Compound  Space group  Theory  Vibrational free energy (1000 K) [meV/atom]
ordered IrBr₁.₅Cl₁.₅  P1̄, triclinic  ML-DFT-r2SCAN  -394
SnCuBi  F4̄3m, cubic  ML-DFT-r2SCAN  -548
Ca7Mg8CdO16  Pna21  ML-DFT-r2SCAN  -211
Li₂Se₂O₅  P2₁/c, monoclinic  ML-r²SCAN+rVV10  -216